bilayer NiI2 was studied in ML-r2SCAN+rVV10 (remark: this method failed a lab check), where its energy per unit area required to separate the layers equals 0.228 J/m2.